We used a machine-learned model to estimate what the named method would give for every value below; these are not calculations or measurements. Some random noise has been added.

Note that the ML-r2SCAN+rVV10 work of separation (relaxed separated slabs minus the joined interface, per unit area, with the impurity on its preferred side) for Cr(110)/SiO₂(101) (α-cristobalite type) with 4.1e14 C atoms per square centimetre between film and substrate (remark: this method failed a lab check: a work of adhesion's change between two substrates) is 0.4 J m⁻².
Turning to the Ba(110)/CuAl2-structured Ta₂Si(112) interface after the addition of S at a dose of 9.5e14 cm^-2 (remark: this method has passed no lab check, and failed one on pairs that react), the ML-r2SCAN+rVV10 relaxed separation work amounts to 1.4 J m⁻².
For Ca(001) on aluminium diboride-structured ScB₂(10-11) with 2.4 atoms/nm² of B trapped beneath the film (remark: not checked against measurements), the separation energy per unit area (after relaxation, impurity kept on the side that minimizes the energy) at the ML-r²SCAN level of theory is 1.6 J m⁻².
In the ML-r2SCAN+rVV10 description of Cu(001)/SiC(11-20) (4H type) with 2.8 atoms/nm² of O between film and substrate (remark: this method failed its lab check), the work of adhesion (energy per area to part the interface into relaxed surfaces, leaving the impurity where the energy is lower) is about 2.9 J m⁻².
For the Ta(110)-on-rock salt-structured ZrN(001) interface carrying N impurities at 1.1e15 cm⁻² (remark: not checked against measurements), the relaxed interfacial work of separation expected from ML-r²SCAN is 2.0 J m⁻².
For a layer of Pd(111) on a substrate of orthorhombic perovskite-structured SrSnO₃(001) with 13.0 Al atoms per square nanometre sandwiched between them (remark: this method failed a lab check: a work of adhesion's change between two substrates), the ML-r2SCAN+rVV10 relaxed work of adhesion is about 3.49 J m⁻².
